These calculated values have been blurred a little, so none is exact.

This section concerns the Si₀.₅Ge₀.₅/Si(110) interface containing Li interstitials (1.19×10¹⁴ per cm²) (remark: the alloy is an ordered stand-in), whose segregation energy (from the interior of Si0.5Ge0.5) in approximate HSE06 hybrid DFT is 0.0 eV.
Entry for InAs on (001) GaSb with P substitution for Sb at the interface (1.33×10¹⁴ per cm²): approximate r2SCAN meta-GGA segregation energy (from the interior of GaSb) = about -0.13 eV.
This section concerns substitutional Al on Ge or Si sites at the Si₀.₅Ge₀.₅/Ge(001) interface (1.55×10¹⁴ per cm²) (remark: the alloy is an ordered stand-in), whose segregation energy (from the interior of Si0.5Ge0.5) in approximate HSE06 hybrid DFT is -0.27 eV.
As for H as an interstitial at the interface of GaP on Si(001) (1.69×10¹⁴ per cm²), the segregation energy (from the interior of Si) with approximate HSE06 hybrid DFT comes out at about -0.1 eV.
Note on Li in an interfacial interstitial site of the Ge-on-Si(110) heterostructure (1.59×10¹⁴ per cm²): segregation energy (from the interior of Ge) with approximate HSE06 hybrid DFT is -0.04 eV.
Entry for Se in place of Ge or Si at the interface of Si0.5Ge0.5 on Si(001) (1.69×10¹⁴ per cm²) (remark: the alloy is an ordered stand-in): approximate HSE06 hybrid DFT segregation energy (from the interior of Si) = about -0.04 eV.
At the approximate HSE06 hybrid DFT level, the segregation energy (from the interior of Si) for the Si₀.₅Ge₀.₅/Si(110) interface containing Cu interstitials (1.19×10¹⁴ per cm²) (remark: the alloy is an ordered stand-in) is about 0.01 eV.
Within the approximate HSE06 hybrid DFT approximation, the segregation energy (from the interior of Si) for the Si₀.₇₅Ge₀.₂₅/Si(110) interface containing Cu interstitials (1.19×10¹⁴ per cm²) (remark: the alloy is an ordered stand-in) takes the value -0.01 eV.
Estimated segregation energy (from the interior of Si0.5Ge0.5) for Sn incorporated on Ge or Si sites at the boundary between the Si₀.₅Ge₀.₅ layer and the underlying Si(111) (1.95×10¹⁴ per cm²) (remark: the alloy is an ordered stand-in) (approximate HSE06 hybrid DFT): about -0.02 eV.
Note that the approximate r2SCAN meta-GGA segregation energy (from the interior of Si) for Pb incorporated on Ge or Si sites at the boundary between the Si₀.₇₅Ge₀.₂₅ layer and the underlying Si(001) (0.84×10¹⁴ per cm²) (remark: the alloy is an ordered stand-in) is about 0.0 eV.
Note that the approximate r2SCAN meta-GGA segregation energy (from the interior of GaAs) for Ge_Ga or Ge_In at the In₀.₂₅Ga₀.₇₅As/GaAs(001) interface (1.56×10¹⁴ per cm²) is about -0.02 eV.
The table lists the approximate r2SCAN meta-GGA segregation energy (from the interior of AlN) for Si_Al or Si_Ga at the AlN/GaN(0001) interface (2.85×10¹⁴ per cm²) as about -0.5 eV.
The value we adopt for the approximate r2SCAN meta-GGA segregation energy (from the interior of GaAs) of Fe_Al or Fe_Ga at the AlAs/GaAs(001) interface (1.56×10¹⁴ per cm²) is 0.08 eV.
